Surrogate-model predictions for possibly hypothetical materials (not simulated directly)

We ran ML-r²SCAN on tetragonal Mg₃HfIr₄(1 0 3) in P4/mmm, no. 123 and found that its vacuum work function is 4.24 eV.
When monoclinic Ag₂ZnPtS₄(1 0 0) in P2/c, no. 13 (from the bulk band edges) is calculated with ML-r2SCAN+rVV10, the ionisation energy is 5.56 eV.
When orthorhombic Sr₂GaAl in Amm2, no. 38 is calculated with ML-GGA-PBEsol, the elastic shear modulus is 16.9 GPa.
We ran ML-r2SCAN+rVV10 with HSE06 band edges on a monoclinic CuAl(001) contact on zinc-blende AlSb(110) (remark: this method failed a lab check) and found that its ΦBn is 0.98 eV.
We ran ML-r2SCAN with HSE06 band edges on interstitial O in PdGeO4 in Cmcm (in the growth that favours it most) (remark: further charges may be stable) and found that its midgap formation energy is 2.67 eV.
We ran ML-r2SCAN+rVV10 with HSE06 band edges on the PdBi₂–1L PdS₂ interface (remark: this method failed a lab check) and found that its ΦBn is 0.40 eV.
When tetragonal Hf₄RhAg in P4/mmm, no. 123 is calculated with ML-r²SCAN, the heat of formation is -0.37 eV/atom.
When orthorhombic BiInS₂ in Cmcm, no. 63 is calculated with ML-r²SCAN, the electron-phonon resistivity at 300 K is 62 uOhm cm.
When a neutral S vacancy in SrCaIrPtS6 in P21/c (S-rich) is calculated with ML-r²SCAN, the energy of formation is 1.24 eV.
We ran ML-r2SCAN+rVV10 with HSE06 band edges on a WC-type ZrTe(11-20) contact on cubic BP(111)B (remark: this method failed a lab check) and found that its ΦBn is 1.12 eV.
When glassy Bi₀.₃₆Si₀.₂₃Se₀.₄₁ is calculated with ML-r2SCAN with HSE06's shift (remark: a learned potential made the glass; this method failed a lab check), the predicted optical band gap Eg from the Tauc plot is 1.07 eV.
We ran ML-r²SCAN on monoclinic Ru₃Os in C2/c, no. 15 and found that its predicted electronic band gap is 0.00 eV.